{"formula": "Ca3MoN4", "sg": "P2_1/m", "xc": "ML-DFT-r2SCAN", "estimated band gap E_g [eV]": 2.51}
{"formula": "CsSnBO3", "sg": "P213", "xc": "ML-DFT-HSE06", "estimated band gap E_g [eV]": 4.32}
{"formula": "Cu(111)/SnO2(100)", "xc": "ML-r²SCAN+rVV10", "remark": "this method failed a lab check", "work of separation (WoS) [J/m2]": 1.47}
{"formula": "indium", "sg": "Fm-3m", "case": "dilute Ni impurity", "xc": "ML-DFT-r2SCAN", "E_sol relative to the pure solute element [eV]": 0.85}
{"formula": "KCaNCl6", "sg": "P2_1", "case": "(001) slab", "xc": "ML-DFT-r2SCAN", "IP [eV]": 7.55}
{"formula": "Mo(110)/TiAl-terminated Ti3AlC(001)", "xc": "ML-r²SCAN+rVV10", "remark": "this method failed a lab check", "interfacial cleavage energy [J/m2]": 3.86}
{"formula": "amorphous Sb7As5Ge5Si83", "xc": "ML-r²SCAN with HSE06's shift", "remark": "a learned potential made the glass; this method failed a lab check", "estimated E_g (Tauc) [eV]": 1.17}
{"formula": "non-crystalline Zn0.72B0.28O1.14", "xc": "ML-r²SCAN with HSE06's shift", "remark": "a learned potential made the glass; this method failed a lab check", "estimated E_g (Tauc) [eV]": 3.16}
{"formula": "AgCuCdSiSe4", "sg": "I-4", "case": "Co_Cd", "xc": "ML-DFT-HSE06", "remark": "further charges may be stable", "ε(0/+) − E_v [eV]": 0.01}
{"formula": "PtGa2Te4", "sg": "P2_1/m", "xc": "ML-r²SCAN+rVV10", "E_f [eV per atom]": -0.36}
{"formula": "Pnnm Zr2Se(010) on F-43m SiC(110)", "xc": "ML-r²SCAN+rVV10 with HSE06 band edges", "remark": "this method failed a lab check", "n-type Schottky barrier [eV]": 0.57}
{"formula": "Ba5Gd8Mg4O21", "sg": "I4/m", "xc": "ML-DFT-r2SCAN", "estimated band gap E_g [eV]": 3.66}
{"formula": "roterbärite (BiCuPdSe3)", "case": "Mg_Cu", "xc": "ML-DFT-HSE06", "remark": "further charges may be stable", "ε(0/+) − E_v [eV]": 1.00}
{"formula": "CuTaS3", "sg": "Pnma", "case": "H_i", "xc": "an ML model of the study of a defect (r²SCAN, against HSE06's band edges)", "remark": "further charges may be stable", "energy of formation of the defect with the Fermi energy at the gap centre, in the growth limit that favours it [eV]": 0.90}
{"formula": "CsAs2Cl7", "sg": "Pnma", "xc": "ML-r²SCAN+rVV10", "conduction-band effective mass [m_0]": 1.44}
{"formula": "β-Ga2O3(001) covered by HfRh", "xc": "ML-DFT-r2SCAN", "interface energy E_int [J/m2]": -2.38}
{"formula": "amorphous Si64Al31La5 oxide", "xc": "ML-DFT-r2SCAN", "remark": "a learned potential made the glass", "energy of formation [eV per atom]": -3.01}
{"formula": "O-terminated diamond(001) covered by BaSi", "xc": "ML-DFT-r2SCAN", "interface energy E_int [J/m2]": -3.95}
{"formula": "Ba6Ca4Mg2P6O3", "sg": "P-1", "xc": "ML-DFT-r2SCAN", "estimated band gap E_g [eV]": 1.48}
{"formula": "RbBe2MoF8", "sg": "R-3", "xc": "ML-r²SCAN+U", "E_f [eV per atom]": -3.23}
{"formula": "Ga4TiO8", "sg": "C2/m", "case": "Si_Ga", "xc": "ML-DFT-HSE06", "remark": "further charges may be stable", "ε(0/+) − E_v [eV]": 3.67}
{"formula": "Sc4Si", "sg": "Pbcm", "xc": "ML-DFT-r2SCAN", "plasma energy ħω_p [eV]": 1.37}
{"formula": "Si0.5Ge0.5/Al0.8125Ga0.1875As, strained to Si0.6875Ge0.3125 (001)", "xc": "ML-HSE06 with spin–orbit coupling", "remark": "this method failed a lab check", "VBM of Si0.5Ge0.5 relative to Al0.8125Ga0.1875As [eV]": 0.51}
{"formula": "ScAlO3(100)/Al2TiO5(010) heterojunction", "xc": "ML-r²SCAN+rVV10 with HSE06 band edges", "VBM of ScAlO3 relative to Al2TiO5 [eV]": -0.01}
{"formula": "KTaO3/KTa0.25Nb0.75O3, strained to KTa0.25Nb0.75O3 (001)", "xc": "an ML model of a dielectric-dependent hybrid with spin–orbit coupling", "remark": "this method failed a lab check", "VBM of KTaO3 relative to KTa0.25Nb0.75O3 [eV]": -0.16}
{"formula": "MgNbO4", "sg": "Fd-3m", "case": "(111) slab", "xc": "an ML model of the study of adsorption in HSE06+D4 (starting from r²SCAN's structures)", "energy change on chlorine adsorption using the HSE06 hybrid functional with Grimme's D4 dispersion [eV]": 0.04}
{"formula": "non-crystalline hafnium calcium oxynitride (Ca/(Hf+Ca) = 0.49, N/(N+O) = 0.29)", "xc": "ML-DFT-r2SCAN", "remark": "a learned potential made the glass", "static dielectric constant ε_0": 17.1}
{"formula": "Li2Mg2Hf3N6", "sg": "R-3m", "xc": "ML-DFT-r2SCAN", "estimated band gap E_g [eV]": 1.72}
{"formula": "non-crystalline Si–N (33 at.% Si and 67 at.% N, 2.569 g/cm3)", "xc": "ML-r²SCAN+rVV10", "remark": "a learned potential made the glass", "Young's modulus of elasticity [GPa]": 199}
{"formula": "PbLa4Si3O13", "sg": "P-3", "xc": "ML-DFT-r2SCAN", "bulk modulus K [GPa]": 121}
{"formula": "Mg5Pd", "sg": "Pmna", "xc": "ML-DFT-r2SCAN", "E_f [eV per atom]": -0.25}
{"formula": "Si(110) covered by TiSb2", "xc": "ML-r²SCAN with HSE06 band edges", "remark": "this method failed a lab check", "n-type Schottky barrier [eV]": 0.45}